| Crystal | Method | Remark | CBO (barrier for electrons) [eV] |
|---|---|---|---|
| amorphous Mg0.6In0.4O1.2 on 4H-SiC | ML-r²SCAN with hybrid band edges | a learned potential made the glass; this method failed a lab check | -1.67 |
| Ba2In2O5 deposited on Ge | ML-r²SCAN with hybrid band edges | a learned potential made the glass; this method failed a lab check | 0.77 |
| Y0.7Al0.3ON0.43 deposited on single-layer MoS2 | ML-r²SCAN with hybrid band edges | a learned potential made the glass; this method failed a lab check | 2.76 |
| amorphous Ti0.8Si0.2O2 on Si | ML-r²SCAN with hybrid band edges | a learned potential made the glass; this method failed a lab check | 0.36 |
| Nb0.8Y0.2O2.3 deposited on GaN | ML-r²SCAN with hybrid band edges | a learned potential made the glass; this method failed a lab check | 0.94 |
| Si0.6In0.4O1.8 deposited on Si | ML-r²SCAN with hybrid band edges | a learned potential made the glass; this method failed a lab check | 0.31 |
| Zr0.8Y0.2O1.9 deposited on InGaAs2 | ML-r²SCAN with hybrid band edges | a learned potential made the glass; this method failed a lab check | 2.42 |
| Pr0.6Al0.4O1.5 deposited on single-layer MoS2 | ML-r²SCAN with hybrid band edges | a learned potential made the glass; this method failed a lab check; 4f levels left out | 3.45 |
| Al0.7N0.3O1.8 deposited on single-layer MoTe2 | ML-r²SCAN with hybrid band edges | a learned potential made the glass; this method failed a lab check | 1.05 |
| Sm0.7Pr0.3O1.5 deposited on AlGaAs2 | ML-r²SCAN with hybrid band edges | a learned potential made the glass; this method failed a lab check; 4f levels left out | 1.01 |
| Ga0.9Hf0.1O1.13N0.28 deposited on In2AsP | ML-r²SCAN with hybrid band edges | a learned potential made the glass; this method failed a lab check | 1.05 |
| In0.5Sr0.5O0.76N0.33 deposited on 4H-SiC | ML-r²SCAN with hybrid band edges | a learned potential made the glass; this method failed a lab check | -1.59 |
| Er0.7Ba0.3O1.35 deposited on GaN | ML-r²SCAN with hybrid band edges | a learned potential made the glass; this method failed a lab check; 4f levels left out | 1.40 |
| amorphous Ta0.6N0.4O2.1 on GaN | ML-r²SCAN with hybrid band edges | a learned potential made the glass; this method failed a lab check | 1.08 |
| amorphous Ti1O1.71N0.19 on GaN | ML-r²SCAN with hybrid band edges | a learned potential made the glass; this method failed a lab check | 0.39 |
| Hf0.9B0.1O1.95 deposited on Ge | ML-r²SCAN with hybrid band edges | a learned potential made the glass; this method failed a lab check | 2.79 |
| Al0.5Ti0.5O1.07N0.46 deposited on Si | ML-r²SCAN with hybrid band edges, after melting in r²SCAN | this method failed a lab check | 0.18 |
| DyO0.91N0.39 deposited on GaN | ML-r²SCAN with hybrid band edges | a learned potential made the glass; this method failed a lab check; 4f levels left out | 0.76 |
| Ca0.6Al0.4O1.2 deposited on 4H-SiC | ML-r²SCAN with hybrid band edges | a learned potential made the glass; this method failed a lab check | 0.26 |
| Y0.6Mg0.4O1.3 deposited on InAlAs2 | ML-r²SCAN with hybrid band edges | a learned potential made the glass; this method failed a lab check | 1.62 |
| La0.7B0.3O1.5 deposited on InGaSb2 | ML-r²SCAN with hybrid band edges | a learned potential made the glass; this method failed a lab check | 3.29 |
| Ca0.7Ti0.3O1.3 deposited on 4H-SiC | ML-r²SCAN with hybrid band edges | a learned potential made the glass; this method failed a lab check | -0.13 |
| Al0.8Sc0.2O1.5 deposited on single-layer WS2 | ML-r²SCAN with hybrid band edges | a learned potential made the glass; this method failed a lab check | 2.05 |
| Ga2S3 deposited on GaN | ML-r²SCAN with hybrid band edges | a learned potential made the glass; this method failed a lab check | 1.32 |